Estimates, from a fitted model

# ML-estimated formation enthalpy [eV/atom]; ML-estimated highest optical phonon frequency [cm⁻¹]
Sm$_2$Zr$_2$S$_7$: -2.08, 380
AuNi$_2$Zn (Fm$\bar{3}$m, no. 225): -0.15, 237
TeH$_2$ (I4/mmm, no. 139): 0.10, 2860
W$_3$Pb: 0.42, 206
Si6Br10O7 (P21/m): -1.95, 1121
Dy3FeSnO8: -3.02, 699
NaLi$_9$Te$_5$: -1.17, 350
CrC$_2$: 0.20, 1144
MgN$_2$O$_6$: -0.97, 1591
SbCl: -0.55, 233
MgF$_4$: -2.26, 699
Eu$_{14}$Si$_{19}$: -0.67, 385
TlCu$_3$Se$_2$: -0.22, 204
Al$_3$Er$_3$GePt$_5$: -1.18, 320
Sm$_2$Ge$_2$Se$_4$S: -1.32, 286
CoH2SeO5 (C2/c): -1.05, 2328